Q: What does ML-r²SCAN, averaged at 300 K, over all directions give for Zr3Ga2InCa2O12F [P21/m]?
A: The mean hole mass is 4.7 mₑ.